# Approximate values from a learned model for real and hypothetical materials

Calculations on amorphous 79.8ZnO·13.8GeO2·6.4Ga2O3 with ML-r2SCAN+rVV10 (remark: a learned potential made the glass) yield a volumetric mass density of 5.30 g/cm³.
Calculations on amorphous P2O5 with ML-r2SCAN+rVV10 (remark: a learned potential made the glass) yield a volumetric mass density of 2.58 g/cm³.
With ML-r2SCAN+rVV10, we obtain for amorphous 48.3ZnO·39.3SiO2·12.4P2O5 (remark: a learned potential made the glass) a volumetric mass density of 3.35 g/cm³.
Calculations on amorphous 25.8Y2O3·40.3TiO2·34SiO2 with ML-r2SCAN+rVV10 (remark: a learned potential made the glass) yield a volumetric mass density of 4.11 g/cm³.